## TaMo2Te5I (Pmmn), temp. 300 K
ML-r2SCAN results
isotopically pure lattice thermal conductivity: 6 W/(m K)

## ThBe14SnN12 (P-4m2), temperature: 300
ML-r2SCAN results
mean lattice thermal conductivity with one isotope of each element at 300 K by the Boltzmann equation in r2SCAN: 11 W/(m K)

## In3PS3 (Pmn21), temp. 300 K
ML-r2SCAN+rVV10 results
isotopically pure lattice thermal conductivity: 3 W/(m K)

## Ba9Ca3MgCo3O16 (P21), temp. 300 K
ML-r2SCAN results
isotopically pure lattice thermal conductivity: 1.5 W/(m K)

## BiScOSe2 (P4/nmm), temp. 300 K
ML-r2SCAN results
isotopically pure lattice thermal conductivity: 3 W/(m K)

## Rb2PbO2 (P-1)
ML-r2SCAN+rVV10 results
mean lattice thermal conductivity with one isotope of each element at 300 K by the Boltzmann equation in r2SCAN: 1.0 W/(m K)

## NiSi(AcO3)2 (R-3), at 300 K
ML-r2SCAN+U results
isotopically pure lattice thermal conductivity: 4 W/(m K)

## CaZn3O4 (Pm-3n), temp. 300 K
ML-r2SCAN+U results
isotopically pure lattice thermal conductivity: 14 W/(m K)

## Ga2InN3 (Cmc21)
ML-r2SCAN results
mean lattice thermal conductivity with one isotope of each element at 300 K by the Boltzmann equation in r2SCAN: 76 W/(m K)

## MgSiP2 (I-42d)
ML-r2SCAN results
mean lattice thermal conductivity with one isotope of each element at 300 K by the Boltzmann equation in r2SCAN: 26 W/(m K)

## AlSiTe (R-3m), at 300 K
ML-r2SCAN+rVV10 results
isotopically pure lattice thermal conductivity: 25 W/(m K)

## Cs2CeF6 (Immm), temp. 300 K
ML-r2SCAN results
isotopically pure lattice thermal conductivity: 0.9 W/(m K)

## La3Si2O8Br (C2/c), temp. 300 K
ML-r2SCAN results
isotopically pure lattice thermal conductivity: 1.5 W/(m K)

## RbYZnS3 (Cmcm), temp. 300 K
ML-r2SCAN+rVV10 results
isotopically pure lattice thermal conductivity: 2.2 W/(m K)

## Ba2Co(PO4)2 (C2/m), temp. 300 K
ML-r2SCAN results
isotopically pure lattice thermal conductivity: 2.5 W/(m K)

## BaSi2O5 (Cmce)
ML-r2SCAN results
mean lattice thermal conductivity with one isotope of each element at 300 K by the Boltzmann equation in r2SCAN: 6 W/(m K)